| formula | symmetry | system | method | remark | result |
|---|---|---|---|---|---|
| Ga2SeTe2 | R-3m | - | ML-HSE06 | - | estimated band gap 0.00 eV |
| Fm3̄m ThO₂(110) with a P6₃/mmc Mg(0001) overlayer | - | - | ML-r2SCAN+rVV10 with HSE06 band edges | this method failed a lab check | electron barrier 1.69 eV |
| glassy Sn₁₉Ga₁₁.₃In₄.₄Zn₁.₈O₆₃.₄ | - | - | ML-r2SCAN | a learned potential made the glass | static dielectric constant 14.0 |
| P4/mmm FeNi(100) on I4/mmm Ca4As2O(001) | - | - | ML-r2SCAN+rVV10 with HSE06 band edges | this method failed a lab check | electron barrier 0.32 eV |
| two-layer YAsSe₄ | - | - | ML-r2SCAN+rVV10 | this method failed a lab check | work of separation 0.259 J/m² |
| Al2 N3 Na1 Zn1 | C2/m | N vacancy | ML-DD-RSH-CAM | further charges may be stable | transition level above valence band (0/-1) 4.02 eV |
| Cu(001) bonded to Ca-ended CaTiO₃(010) (orthorhombic perovskite type) | - | - | ML-r2SCAN+rVV10 with HSE06 band edges | - | electron barrier 0.96 eV |
| Ag1 P2 Yb1 | P4/nmm | - | ML-r2SCAN | - | plasma frequency 3.94 eV |